Surrogate-model predictions for known or invented materials (not calculations).

monoclinic CaHg3Cd3O6(OH)Cl [#8] by ML-r²SCAN+rVV10 → elastic shear modulus 13 GPa
rhombohedral Gd6Sb2Te3P5 [#148] by ML-r²SCAN+rVV10 → elastic shear modulus 33 GPa
trigonal Y3Mn2Al4Ni4Pt6 [#164] by ML-DFT-r2SCAN → elastic shear modulus 49 GPa
hexagonal ordered ZnIn4.5Ga0.5Pt18 [#187] by ML-DFT-r2SCAN → elastic shear modulus 59 GPa